compound; space group; functional; electron DOS effective mass [m_0]
Li4AgBr5; P3m1, No. 156; ML-r2SCAN+rVV10; 0.46
Cs4W3O6; P-1, No. 2; ML-r2SCAN+U; 4.2
K2CdGeTe4; I-42m, No. 121; ML-r2SCAN+rVV10; 0.34
S19H14O2; P-1, No. 2; ML-r2SCAN+rVV10; 4.0
Ca4Al6O12Se; I-43m, No. 217; ML-r2SCAN; 0.43
Er2Au5F21; P-1, No. 2; ML-r2SCAN; 11.0
CsTlLi2F6; P1, No. 1; ML-r2SCAN; 1.04
CaTi4(AsO4)6; R-3; ML-r2SCAN; 16.8
La2GdTa3As2O17; Pmn21, No. 31; ML-r2SCAN; 1.65
C6K4O2NI; P21, No. 4; ML-r2SCAN+rVV10; 3.9
YF3; Pm-3m; ML-r2SCAN; 0.81
Mn4Zn3Ga6Se16; P21/c; ML-r2SCAN; 0.238
C11H12CuMoN2O9Br2; P-1, No. 2; ML-r2SCAN+rVV10; 11.4
CsI2CdF5; Immm, No. 71; ML-r2SCAN; 1.23
In3CrCl6; R-3c, No. 167; ML-r2SCAN+U+rVV10; 3.9
Ag3PdF7; Cm, No. 8; ML-r2SCAN; 3.4